Machine-learning estimates, not calculations

At the ML-predicted r2SCAN+rVV10 level, a CuTe(001)/Na₂HgO₂(001) stack (remark: this method failed a lab check: work of separation) shows a work of separation of 0.23 J m⁻².

At the ML-predicted r2SCAN+rVV10 level, Pnma Pt2Ge3(201) on P63/mmc PtSb(10-10) shows a work of separation of 1.37 J m⁻².